Estimates, from a fitted model

ML-estimated Debye temperature Θ_D [K]:
Tm₄Pt₀.₈Ga₀.₂Cd: 208
NdAsS: 323
Mg₃EuNi: 258
Co₀.₉₇Nb₀.₀₃ (No. 194): 446
Sr₃Ni₆B₂Sb₆P₂: 275
ZnI (F-43m): 142
CaCu₂As₂: 281
SrSb₂Pd: 230
Ga₂CuAu: 242
SrRh₂Se₂: 232
ScVRh: 316
BiAg₂: 162
LuTi2: 256
Li₂Ni₃Cu: 387
Nb₈Te₁₁ (No. 44): 222
SrPt₇I₆: 134